Estimated by a model fitted to DFT

Formula; System; Method; Remark; Transition level ε(0/-2) measured from the VBM [eV]
m-HfO2; scandium-nitrogen pair (Sc_Hf–N_i); surrogate DFT-HSE06; shallow levels aren't counted; 2.9